{"formula": "tetragonal rubidium palladium hydride (Rb2PdH4)", "sg": "P42/mnm, #136", "xc": "ML-r²SCAN", "remark": "without LO-TO splitting", "top zone-centre optical mode [cm-1]": 1891}
{"formula": "monoclinic barium tin nitride (Ba3Sn3N4)", "sg": "C2/m, #12", "xc": "ML-r²SCAN", "shear modulus of elasticity [GPa]": 21.0}